Estimates for ideal, clean interfaces

ML-predicted r2SCAN+rVV10 gives Fm-3m Cu(100) on P-3m1 Cs2PtC2(11-20) (remark: this method failed a lab check: work of separation) a work per unit area to separate the interface into two free surfaces of 1.1 J m-2. ML-predicted r2SCAN+rVV10 gives Ba(110) on a ZrO2-ended cubic perovskite-structured BaZrO3(001) substrate (remark: this method failed a lab check: a work of adhesion's change between two substrates) a reversible work per unit area to separate the interface into two free surfaces of 1.2 J m-2. ML-predicted r2SCAN+rVV10 predicts that R-3m CaCN2(01-12) on Fm-3m K2Pt(110) has a work per unit area to separate the interface into two free surfaces of 0.6 J m-2. ML-predicted r2SCAN+rVV10 predicts that P42/mnm MoO2(001) on Pm-3m CsPbCl3(100) (remark: this method failed a lab check: work of separation) has a work per unit area to separate the interface into two free surfaces of 1 J m-2.